Surrogate-model predictions

crystal & functional & remark & ideal work of separation [J/m²] \\
\hline
HfW2(111) [Fd-3m]/BeSe(110) [F-43m] junction & estimated r2SCAN+rVV10 & this method failed a lab check: work of separation & 2.1 \\
Al(111)/Ta-terminated ε-TaN-type TaN(0001) & estimated r2SCAN+rVV10 & this method has passed no lab check, and failed one on pairs that react & 4.52 \\
SrZrN2(10-14) [R-3m]/InGaN2(010) [Pmc21] [wurtzite (10-10)] junction & estimated r2SCAN+rVV10 & - & 1.39 \\
LaCrO3(001) [Pnma]/SrTa2O6(100) [Pnma] junction & estimated r2SCAN+rVV10 & - & 2.66 \\
Nb(110) [Im-3m]/CaPtF6(01-12) [R-3] junction & estimated r2SCAN+rVV10 & this method failed a lab check: work of separation & 4.73 \\
Pt(100) [Fm-3m]/In(001) [I4/mmm] junction & estimated r2SCAN+rVV10 & - & 3.78 \\
TaNi2(112) [I4/mmm]/GaSe(0001) [P63/mmc] junction & estimated r2SCAN+rVV10 & this method failed a lab check: work of separation & 1.09 \\
YB2(10-11) [P6/mmm]/RuB2(001) [Pmmn] junction & estimated r2SCAN+rVV10 & - & 3.04 \\
LaPd3(100) [Pm-3m]/Mo2B(001) [I4/mcm] junction & estimated r2SCAN+rVV10 & - & 4.08 \\
HoTl(111) [Pm-3m]/CaAg(010) [Cmcm] junction & estimated r2SCAN+rVV10 & - & 1.51 \\
ErMg(100) [Pm-3m]/NbGa3(112) [I4/mmm] junction & estimated r2SCAN+rVV10 & - & 2.9 \\
P63/mmc Ru(10-10) on Pbam Ca2SnO4(101) & estimated r2SCAN+rVV10 & this method failed a lab check: work of separation & 1.55 \\
V3Si(110) [Pm-3n]/V3Sb(110) [Pm-3n] junction & estimated r2SCAN+rVV10 & - & 6.57 \\
Bi(01-12) [R-3m]/PbClF(001) [P4/nmm] junction & estimated r2SCAN+rVV10 & this method failed a lab check: work of separation & 0.22 \\
VIr3(111) [Pm-3m]/SnO2(110) [P42/mnm] junction & estimated r2SCAN+rVV10 & this method failed a lab check: work of separation & 1.83 \\
Fe(110) on NbB(010) (CrB structure) & estimated r2SCAN+rVV10 & this method has passed no lab check, and failed one on pairs that react & 4.4 \\